At the ML-HSE06 level, a vacancy on the boron sublattice in BAsS₄ (I222) (remark: further charges may be stable) shows a (0/−1) charge transition level above the VBM of 1.1 eV.
At the ML-r2SCAN level, CsK₂Ba₃H₉ (R-3m) shows a m_e* of 0.6 m0.